# Output of a DFT surrogate for known or invented materials

ML-r2SCAN+rVV10 with HSE06 band edges run on hexagonal AlN(112̄0) grown on orthorhombic Sb₂S₃(100) finished: valence-band offset (AlN minus Sb₂S₃) = -1.17 eV
ML-DFT (r2SCAN) run on Tl₂Y₅Te₂ in Cmce, pair of Y_Tl and Tl_Y antisite defects, charge: 0 finished: ΔE for site exchange of a nearby atom pair = 2.63 eV
ML-DFT (r2SCAN) run on NaCr2RhO8 in C2/m finished: hole eff. mass = 2.47 mₑ
ML-r2SCAN+rVV10 with HSE06 band edges run on monolayer Bi2Se3 on W(100) (remark: this method failed a lab check) finished: n-type Schottky barrier height = -0.48 eV
ML-r2SCAN+rVV10 run on hexagonal Mg(0001)/trigonal SnSe₂(0001) junction (remark: this method failed a lab check) finished: work of interfacial separation = 2.28 J/m²
ML-r2SCAN+U run on Li2V3O5 in P42/m finished: formation energy from the elements = -2.40 eV atom⁻¹
ML-r2SCAN with HSE06 band edges run on Ca3V2O8 in I4122, Rh on V's site, in the growth that favours it most (remark: further charges may be stable) finished: formation energy with the Fermi level at midgap = 2.13 eV
ML-RPBE run on CoPu₃ (010) surface in P1̄ finished: H adsorption energy (RPBE) = -0.59 eV